Q: What does ML-r²SCAN with HSE06 band edges give for the Hf2Ni/InAlP2 (001) contact (remark: this method failed a lab check)?
A: The electron barrier is 1.00 eV.